Output of a DFT surrogate (not first-principles results):

compound, space group, case, theory, remark, result
cubic SrMg(100)/rhombohedral Al2O3(01-12), -, -, ML-r2SCAN+rVV10, this method failed a lab check, work of interfacial separation 1.23 J/m^2
"B1 LiF(100)/α-ZnAl2S4(111), lattice match 2", -, -, ML-r2SCAN+rVV10, this method failed a lab check, work of interfacial separation 0.66 J/m^2
film of Rh(111) on TeO2(100), -, -, ML-r2SCAN+rVV10 with HSE06 band edges, -, Ec − EF at the interface 2.10 eV
In2AlAs3, Cc, "As vacancy, in the growth that favours it most", ML-r2SCAN+rVV10 with HSE06 band edges, further charges may be stable, midgap formation energy 2.10 eV
SrHfWO6, P-31c, -, ML-r²SCAN, -, electronic contribution to the dielectric constant 3.88
Mn4O19P2V3, I-4, -, ML-HSE06, -, estimated bandgap 1.51 eV
O8Sn2Sr3(110) surface, C2/m, -, an ML model of the study of adsorption in HSE06+D4 (starting from r2SCAN's structures), -, HSE06-D4 Ead of H -1.97 eV
hexagonal MoSe2(0001) covered by orthorhombic Al4CO4(010), -, -, ML-r2SCAN+rVV10 with HSE06 band edges, -, VBM of Al4CO4 relative to MoSe2 -3.05 eV